Properties predicted by machine learning for real and hypothetical materials (not calculations).

Task: estimate the ML-r2SCAN+rVV10 result for monoclinic Co3RuSb3 (cobalt ruthenium antimonide) (Cc).
Answer: formation enthalpy 0.04 eV/atom